Learned estimates of DFT results for possibly hypothetical materials (not simulated directly)

ML-r2SCAN+rVV10 with HSE06 band edges gives Ag(111)/GaN(11−20) an electron barrier height of 1.28 eV.

ML-r2SCAN+rVV10 with HSE06 band edges gives Ta(110)/Y2SiO5(−111) an electron barrier height of 2.30 eV.

ML-r2SCAN+rVV10 with HSE06 band edges predicts that Cr(110)/CaF2(111) has an electron barrier height of 3.03 eV.

ML-r2SCAN+rVV10 with HSE06 band edges gives Cu(111)/YTaO4(−111) an electron barrier height of 1.80 eV.

ML-r2SCAN+rVV10 with HSE06 band edges predicts that Al3Sc(111)/BaWO4(001) has an electron barrier height of 1.44 eV.

ML-r2SCAN+rVV10 with HSE06 band edges gives Y(0001)/ZnGa2O4(001) an electron barrier height of 0.15 eV.

ML-r2SCAN+rVV10 with HSE06 band edges predicts that Zn(0001)/corundum-type In2O3(0001) has an electron barrier height of -0.38 eV.

ML-r2SCAN+rVV10 with HSE06 band edges predicts that Ni(111)/YTaO4(010) has an electron barrier height of 1.24 eV.

ML-r2SCAN+rVV10 with HSE06 band edges gives Tl(0001) on Ti-ended CaTiO3(010) (orthorhombic perovskite structure) an electron barrier height of 0.30 eV.

ML-r2SCAN+rVV10 with HSE06 band edges predicts that Mo(110)/YF3(001) has an electron barrier height of 3.73 eV.

ML-r2SCAN+rVV10 with HSE06 band edges predicts that Ni(001) on Li3PO4(010) (lithiophosphate structure) has an electron barrier height of 4.11 eV.

ML-r2SCAN+rVV10 with HSE06 band edges gives Pb(111) on NaTaO3(120) (orthorhombic perovskite structure) an electron barrier height of -0.06 eV.